Machine-learning estimates, not calculations

ML-predicted HSE06 gives the first-neighbour pair formed by O on the C sublattice and substitutional Fe on the Si site in 4H-SiC in P63mc a binding energy (positive if they attract) (between neutral defects) of 3.63 eV.
estimated HSE06 gives a complex of an extra, interstitial Na atom and interstitial Ni in CuAu-I ordered InGaAs2 in P-4m2 (an ordered alloy) a binding energy (positive if they attract) (Na_i(+1) + Ni_i(0) → Na_i–Ni_i(+1)) of 0.13 eV.
ML-estimated HSE06 gives La substituting for Y with a single Ba atom replacing Y as its nearest neighbour in bixbyite Y2O3 an energy gain upon Ba_Y(+1) + La_Y(0) → Ba_Y–La_Y(+1) of 0.21 eV.
estimated HSE06 predicts that the V_Si-C_i complex in silicon has a binding energy (positive if they attract) (v_Si(0) + C_i(0) → v_Si–C_i(0)) of 3.23 eV.
estimated HSE06 predicts that a nearest-neighbor pair of Zr at a Si site and C at a Si site in β-Si3N4 has a fixed-charge binding energy (q = -2) of 1.83 eV.
ML-estimated HSE06 gives the Mg_Al-O_As complex in cubic AlAs a binding energy of the -1 complex of 1 eV.
ML-predicted HSE06 gives a Se_N substitution next to a V_Ga vacancy in wurtzite GaN a binding energy (Fermi level at the conduction band's bottom) of 3.13 eV.
ML-predicted HSE06 gives S substituting for O beside C in place of one Al atom in α-Al2O3 a binding energy (positive if they attract) (C_Al(-2) + S_O(0) → C_Al–S_O(-2)) of 2.04 eV.
estimated HSE06 predicts that the nearest-neighbour configuration of the Ba_Zr substitutional defect and Te at a site normally held by O in monoclinic ZrO2 has a binding energy in the neutral charge state of 2.67 eV.
surrogate HSE06 predicts that the Y_Si substitutional defect immediately neighbouring an interstitial Na atom in orthorhombic Si2N2O has a stabilization energy of the pair in Y_Si(-1) + Na_i(+1) → Y_Si–Na_i(0) of 1.22 eV.
ML-predicted HSE06 predicts that Ag at a site normally held by In directly beside substitutional Cd on the Ga site in InGaZnO4 in P2/m (an ordered alloy) has a fixed-charge binding energy for Ag_In(-1) + Cd_Ga(-1) → Ag_In–Cd_Ga(-2) of -0.15 eV.
ML-estimated HSE06 gives W on Mo's site next to interstitial Cr in 2H-MoS2 in P63/mmc a binding energy with the Fermi level at the conduction band's bottom of 0.06 eV.